Estimates from a network trained on simulations for possibly hypothetical materials (not first-principles results):

crystal; theory; remark; effective workfunction Φ_eff [eV]
crystalline Ti3Zn/a-HfSiO4 stack; ML-DFT (r2SCAN); "a learned potential made the glass; this method failed a lab check"; 3.97
Pd3Al on amorphous ZrO2 with 4.5 O/nm² between them; ML-DFT (r2SCAN); "a learned potential made the glass; this method failed a lab check"; 5.09
Al3Co/a-HfO2 stack, with 4.5 interfacial O atoms per nm²; ML-DFT (r2SCAN); "a learned potential made the glass; this method failed a lab check"; 3.56
AuNi/a-ZrO2 stack, with 7 interfacial O atoms per nm²; ML-DFT (r2SCAN); "a learned potential made the glass; this method failed a lab check"; 5.74
Te3Al/a-ZrO2 stack; ML-DFT (r2SCAN); "a learned potential made the glass; this method failed a lab check"; 4.18
Tl3In/a-ZrO2 stack; ML-DFT (r2SCAN); "a learned potential made the glass; this method failed a lab check"; 3.90
Co3Rh/a-Al2O3 stack; ML-DFT (r2SCAN); "a learned potential made the glass; this method failed a lab check"; 4.60
crystalline Nb3WC4/a-Al2O3 stack, with 4.5 interfacial O atoms per nm²; ML-DFT (r2SCAN); "a learned potential made the glass; this method failed a lab check"; 4.30
crystalline Sc3Zr/a-ZrO2 stack; ML-DFT (r2SCAN); "a learned potential made the glass; this method failed a lab check"; 3.48
Hf3Lu on amorphous HfSiO4; ML-DFT (r2SCAN); "a learned potential made the glass; this method failed a lab check"; 3.78
Ni3Cu/a-HfO2 stack; ML-DFT (r2SCAN); "a learned potential made the glass; this method failed a lab check"; 4.24
crystalline Sc/a-ZrO2 stack, with 7 interfacial O atoms per nm²; ML-DFT (r2SCAN); "a learned potential made the glass; this method failed a lab check"; 3.43